At the ML-DFT-r2SCAN level, ordered Ba0.5Ca0.5H2 (space group Cmc21) shows a highest figure of merit for piezoelectric energy harvesting of 3.65 GPa.

At the ML-DFT-r2SCAN level, Ba3MgSnWO9 (space group P63mc) shows a highest figure of merit for piezoelectric energy harvesting of 0.44 GPa.

At the ML-r2SCAN+rVV10 and r2SCAN level, CaY2Se4 (space group I-42m) shows a highest figure of merit for piezoelectric energy harvesting of 2.58 GPa.

At the ML-r2SCAN+U and HSE06 level, Mg3Mn4Si3O12Se (space group P-43n) shows a highest figure of merit for piezoelectric energy harvesting of 1.65 GPa.